Machine-learning estimates, not calculations

| compound | system | theory | remark | (4+/3+) charge transition level above the VBM [eV] |
|---|---|---|---|---|
| monoclinic HfO2 | Re_Hf-Nb_Hf pair | ML-estimated hybrid DFT (HSE06) | shallow levels aren't counted | 1.75 |